Estimated by a model fitted to DFT

Calculations on a single Si atom replacing O immediately neighbouring substitutional Ta on the Sn site in cassiterite (SnO2) with ML-HSE06 yield a neutral-state association energy of 1.12 eV.
Calculations on In occupying one Si site paired with substitutional Ga on the C site at nearest-neighbour distance in 4H-SiC (space group P63mc) with ML-HSE06 yield a binding energy (attraction positive) for Ga_C(0) + In_Si(-1) → Ga_C–In_Si(-1) of 0.16 eV.
With surrogate HSE06, we obtain for a complex of a Mg_Al substitution and an oxygen interstitial in wurtzite AlN (remark: shallow levels aren't counted) a ε(0/-1) − E_V of 1.26 eV.
Calculations on diffusing C interstitials carrying total charge +4 in θ-Al2O3 with estimated r2SCAN yield a long-range migration barrier of 1.58 eV.
With estimated HSE06, we obtain for a complex of a V_O vacancy and a Na atom at an interstitial site in alpha-quartz SiO2 (space group P3221) (remark: shallow levels aren't counted) a transition level for 0/-1 relative to the VBM of 6.55 eV.
Calculations on the Al_Ga-P_O complex in β-Ga2O3 with estimated HSE06 yield a fixed-charge binding energy (q = +5) of 0.08 eV.
Calculations on a Te_O substitution beside Li on the Zr site in m-ZrO2 with ML-predicted HSE06 (remark: shallow levels aren't counted) yield a transition level below conduction band (+3/+1) of 3.59 eV.
With ML-estimated HSE06, we obtain for the Si_O substitutional defect directly beside an extra Cu atom between lattice sites in monoclinic HfO2 (remark: shallow levels aren't counted) a +7/+5 thermodynamic level (from VBM) of 1.84 eV.
Calculations on a complex of interstitial F and a Zr atom at an interstitial site in HfZrO4 (space group Pc) (an ordered alloy) with ML-HSE06 yield a complex binding energy for total charge 0 of 0.52 eV.
Calculations on the Bi_Ge-V_Ge complex in α-Ge with ML-HSE06 yield a pair binding energy for a Fermi level at the conduction band's bottom of 1.75 eV.
With ML-predicted HSE06, we obtain for a nearest-neighbor pair of N replacing a S atom and a Be atom occupying a Mo site in molybdenite (MoS2) (space group P63/mmc) a binding energy (positive if they attract) (Fermi level at the conduction band's bottom) of -1.1 eV.
With ML-predicted HSE06, we obtain for F-site S with an adjacent F vacancy in charge state -2 in YF3 (space group Pnma) (orthorhombic) a hopping barrier for long-range diffusion of 2.09 eV.
Calculations on the C_i-O_i complex in bixbyite In2O3 with surrogate HSE06 yield a binding energy with pair and constituents neutral of 2.47 eV.
Calculations on the Se_As-Cr_i complex in zinc-blende GaAs (space group F-43m) with ML-HSE06 yield a complex binding energy for total charge 0 of 0.22 eV.
Calculations on the O_Ga-Sn_In pair in InGaZnO4 (space group P2/m) (an ordered alloy) with estimated HSE06 yield a binding energy in the neutral charge state of 0.85 eV.
Calculations on iodine migration by the interstitial mechanism in LiTaO3 (space group R3c) (rhombohedral, charge -1) with ML-estimated r2SCAN yield a migration energy of 1.21 eV.
Calculations on carbon at a silicon site paired with carbon on the silicon site in beta-Si3N4 (space group P63/m) with ML-estimated HSE06 (remark: shallow levels aren't counted) yield a transition level above valence band (-1/-2) of 3.8 eV.
With surrogate HSE06, we obtain for C on Zn's site next to Mo on Zn's site in zinc-blende ZnS an energy gain upon C_Zn(+2) + Mo_Zn(+1) → C_Zn–Mo_Zn(+3) of -0.42 eV.
Calculations on Se replacing a Si atom next to an extra, interstitial H atom in diamond cubic Si (space group Fd-3m) with ML-HSE06 yield a binding energy with pair and constituents neutral of 1.68 eV.
With ML-estimated HSE06, we obtain for Mo in place of one Zn atom paired with a Li interstitial in wurtzite ZnO an equilibrium binding energy at the conduction band's bottom of -0.14 eV.
With estimated HSE06, we obtain for a complex of K in place of one W atom and a N_i interstitial in 2H-WS2 (space group P63/mmc) an energy gain upon K_W(-1) + N_i(0) → K_W–N_i(-1) of 1.53 eV.
With ML-estimated HSE06, we obtain for Al on La's site next to C on O's site in hexagonal La2O3 a binding energy (attraction positive) for Al_La(0) + C_O(0) → Al_La–C_O(0) of 1 eV.
With ML-predicted DFT-HSE06, we obtain for Cd substituting for Y neighboring interstitial vanadium in cubic Y$_{2}$O$_{3}$ a binding energy for Cd$_{Y}$′ + vanadium$_{i}$′ → (Cd$_{Y}$-vanadium$_{i}$)′′ (isolated defects minus complex) of 0.96 eV.
Calculations on the Sc_Zn–V_Zn complex [-1] in ZnSe (space group F-43m) (zinc-blende) with estimated r2SCAN yield a migration barrier of 1.46 eV.